Machine-learning estimates, not calculations

crystal	method	remark	work of separation [J/m²]
Fm-3m Co(100)/Im-3m W(100) stack	ML-estimated r²SCAN+rVV10	-	4.88
Pm-3m Fe4N(110)/R-3m Sb2Te3(0001) stack	ML-estimated r²SCAN+rVV10	this method failed a lab check: work of separation	1.78
P-3m1 Ta2C(0001)/P-6m2 MoC(11-20) stack	ML-estimated r²SCAN+rVV10	-	5.32
Pm-3m PrMg(100) on F-43m NbRuSb(100)	ML-estimated r²SCAN+rVV10	this method failed a lab check: work of separation	2.56
Pm-3m CoGa(111)/P6_3/mmc Ta2GaC(0001) stack	ML-estimated r²SCAN+rVV10	-	5.13
Pm-3m ScRh3(111) on R-3m Ba3P2O8(0001)	ML-estimated r²SCAN+rVV10	this method failed a lab check: work of separation	0.92
Fm-3m LaH2(111)/P4/nmm LaSF(001) stack	ML-estimated r²SCAN+rVV10	this method failed a lab check: work of separation	1.09
I4/mcm Ta2Si(101)/Fm-3m TaN(100) stack	ML-estimated r²SCAN+rVV10	-	3.59